CeNiGe in No. 62 was studied in ML-DFT (r2SCAN), where its modulus of elasticity in shear equals 39.2 GPa.
Within ML-r2SCAN+rVV10, Pm-3m BaZrO3(110) on P-31m CaSb2O6(11-20) (remark: this method failed a lab check) is found to have a W_sep of 1.95 J/m².
Within ML-hybrid DFT (HSE06), As3PS4O18 in No. 14 is found to have an estimated band-gap energy of 6.20 eV.
Within ML-r2SCAN with HSE06 band edges, VP on a Ge (110) substrate (remark: this method failed a lab check) is found to have a φ_Bn of 0.59 eV.